Estimates, from a fitted model

Parameter used for Mg$_2$Ge$_3$ — ML-estimated enthalpy of formation: -0.14 eV/atom
The ML-estimated band gap of SrCl$_{1.94}$Br$_{0.06}$ equals 7.5 eV.